Properties predicted by machine learning for real and hypothetical materials.

Formula  Symmetry  Theory  ρ(300 K) [uOhm cm]
monoclinic barium vanadium antimonide (BaV2Sb2)  Pm  ML-DFT-r2SCAN  128
orthorhombic HoZr2Nb6NiB12  Imm2  ML-DFT-r2SCAN  28.5
Au4O  Pm-3m  ML-DFT-PBEsol  29.6
PmAg2  Fd-3m  ML-DFT-r2SCAN  35.1
cubic intermetallic MoCo3Ni3  Fm-3m  ML-DFT-r2SCAN  32.5
MnAl3  Pm-3m  ML-DFT-PBEsol  17.4
rhombohedral Cu5Si2S  R-3m  ML-DFT-r2SCAN  19.2
tetragonal lanthanum ruthenium phosphide (LaRu2P2)  I4/mmm  ML-DFT-r2SCAN  39.9
hexagonal intermetallic Ta5Ga3  P6_3/mcm  ML-DFT-r2SCAN  65
ScZn12  I4/mmm  ML-DFT-r2SCAN  10.5
orthorhombic tantalum chromium boride (TaCrB)  Pnma  ML-DFT-r2SCAN  26.5
tetragonal intermetallic CaGa4  I4/mmm  ML-DFT-r2SCAN  21.9
cubic intermetallic RuIrZn6  Fm-3m  ML-DFT-PBEsol  19.5
tetragonal intermetallic HfZrAg2  P4mm  ML-DFT-r2SCAN  17.8
triclinic intermetallic HfTa3Ga2  P-1  ML-DFT-r2SCAN  53
monoclinic tin hafnium nitride (SnHf4N5)  C2/m  ML-DFT-r2SCAN  44.8
orthorhombic thorium niobium germanide (ThNbGe2)  Pnma  ML-DFT-r2SCAN  68
Zn2InN  Pmc21  ML-DFT-r2SCAN  22.9
hexagonal intermetallic SrThTa4  P6/mmm  ML-DFT-r2SCAN  63
HfSiTe  P4/nmm  ML-DFT-r2SCAN  17.2
orthorhombic scandium molybdenum nitride (ScMoN2)  Pmmn  ML-DFT-r2SCAN  47
monoclinic BaCaSn2PdPt  Pm  ML-DFT-r2SCAN  31.1
orthorhombic In3SeTe2  Immm  ML-DFT-r2SCAN  30.2
tetragonal intermetallic MgTi4Fe2  I4/mmm  ML-DFT-r2SCAN  53
hexagonal Ta2N (tantalum heminitride)  P6_3/mmc  ML-PBEsol with spin–orbit coupling  27.3
Sc2In3Ag3Sn3As  Pmmm  ML-DFT-r2SCAN  26.0
hexagonal intermetallic Co2Ni3  P6_3/mmc  ML-DFT-r2SCAN  2.72
Sc2Cu3Al5  Cmc21  ML-DFT-r2SCAN  26.3
tetragonal strontium thorium nitride (Sr3ThN4)  I4/m  ML-DFT-r2SCAN  108
orthorhombic intermetallic Sr4IrZn3  Pmm2  ML-DFT-r2SCAN  40.7
orthorhombic barium magnesium nitride (Ba6Mg23N)  Fmm2  ML-DFT-r2SCAN  88
ZrNbNiSn3Mo  P-62m  ML-DFT-r2SCAN  77